Surrogate-model predictions for known or invented materials (not simulated directly):

Q: What does ML-DFT (r2SCAN) give for tetragonal La5AuSi2 [I4/mcm]?
A: The wavelength of the reflectance dip is 469 nm.